Estimated by a model fitted to DFT

We ran surrogate r2SCAN+rVV10 on the Li<sub>3</sub>P(0001) [P6<sub>3</sub>/mmc]/Ba<sub>2</sub>Bi<sub>2</sub>O<sub>5</sub>(10-1) [P2<sub>1</sub>/c] interface and found that its work of separation per unit area is 0.93 J m⁻².
We ran surrogate r2SCAN+rVV10 on Pt<sub>3</sub>Sn(111)/Al<sub>2</sub>O<sub>3</sub>(100) (β-gallia structure) (remark: this method failed a lab check: a work of adhesion's change between two substrates) and found that its interface separation energy is 0.6 J m⁻².
We ran surrogate r2SCAN+rVV10 on P63/mmc Mo2GaC(0001) on I41/amd YSi2(101) and found that its work of separation per unit area is 3.94 J m⁻².
When P-421c Pd4S(100) on I-42d CuGaS2(101) is calculated with surrogate r2SCAN+rVV10 (remark: this method failed a lab check: work of separation), the work of separation per unit area is 1.66 J m⁻².
When the FeNi<sub>3</sub>(110) [Pm-3m]/Ge<sub>4</sub>As<sub>2</sub>Te<sub>7</sub>(0001) [R-3m] interface is calculated with surrogate r2SCAN+rVV10 (remark: this method failed a lab check: work of separation), the work of separation per unit area is 1.92 J m⁻².
When P63/mmc PtSb(10-10) on Pm-3m BaSnO3(100) is calculated with surrogate r2SCAN+rVV10 (remark: this method failed a lab check: work of separation), the work of separation per unit area is 0.78 J m⁻².
We ran surrogate r2SCAN+rVV10 on Pm-3m TiIr3(100) on Fd-3m HfW2(100) and found that its work of separation per unit area is 6.3 J m⁻².
When the TaNi<sub>3</sub>(100) [Pmmn]/Ru(10-10) [P6<sub>3</sub>/mmc] interface is calculated with surrogate r2SCAN+rVV10, the work of separation per unit area is 5.56 J m⁻².
When P-62m Pt2Ge(10-10) on Pm-3m SrHg(110) is calculated with surrogate r2SCAN+rVV10, the work of separation per unit area is 2.52 J m⁻².
When the BaPd(010) [Cmcm]/NbAs(101) [I4<sub>1</sub>md] interface is calculated with surrogate r2SCAN+rVV10, the work of separation per unit area is 1.67 J m⁻².
When the Hf<sub>5</sub>Te<sub>4</sub>(100) [I4/m]/Bi<sub>4</sub>Se<sub>3</sub>(0001) [R-3m] interface is calculated with surrogate r2SCAN+rVV10, the work of separation per unit area is 0.46 J m⁻².
When P63/mmc Ru(10-11) on Pm-3m KMgF3(110) is calculated with surrogate r2SCAN+rVV10 (remark: this method failed a lab check: work of separation), the work of separation per unit area is 0.67 J m⁻².
We ran surrogate r2SCAN+rVV10 on the Bi<sub>2</sub>Ir<sub>2</sub>O<sub>7</sub>(100) [Fd-3m]/SrMoO<sub>4</sub>(112) [I4<sub>1</sub>/a] interface (remark: this method failed a lab check: work of separation) and found that its work of separation per unit area is 0.79 J m⁻².
We ran surrogate r2SCAN+rVV10 on Fm-3m CoSi2(111) on P4/nmm SrTiN2(001) (remark: this method failed a lab check: work of separation) and found that its work of separation per unit area is 1.02 J m⁻².
We ran surrogate r2SCAN+rVV10 on I41/amd YSi2(001) on Cmcm YSi(001) and found that its work of separation per unit area is 1.87 J m⁻².
When I4/mmm TiAl3(112) on P-3m1 MgAl2C2(0001) is calculated with surrogate r2SCAN+rVV10 (remark: this method failed a lab check: work of separation), the work of separation per unit area is 1.53 J m⁻².